trigonal Al$_4$Au$_3$PdLa$_2$ (No. 156) / ML-DFT (r2SCAN) / bulk modulus 100 GPa